Estimates, from a fitted model

ML-estimated atomic volume [Å³ per atom]
GaBrCl6 (P2_1, monoclinic) 29.6
PtGa2MgO6 (P2_1/c, monoclinic) 10.27
ZnMg2O3 9.59
Eu3F 31.9
Cu9Zn3Pr2As7 (P-6, hexagonal) 16.50
HoOPSe 19.03
GeH6C2S 12.48
Pr3B4Rh11 14.55
La10NaBa4IO18F2 18.42
Cu0.96Zn0.04H4I2O8 11.67
NiH2CSO3F 11.05
InZnLa 25.8
NiH6C3I2Br4O 19.33
Na3Nb2S11 22.6
Ni2Be4LuAs5O20 11.88
Cr3Al7Sc3Si5 15.35
TiCs2As3H6Cl15 24.4
AgNiMgSbO5 11.42
Cr0.03Sn0.97F4 13.41
PH4Ag4 13.08
CeBr4O12 15.55
Cu4Al8Sm 15.56
BaGe3Cu 21.2
C7NbClF4 15.60